These calculated values have been blurred a little, so none is exact

Si (space group Fd-3m), Sn migration by the interstitial mechanism, diamond-cubic, charge +2 by approximate DFT (r2SCAN) → migration barrier (in all three dimensions) 1.38 eV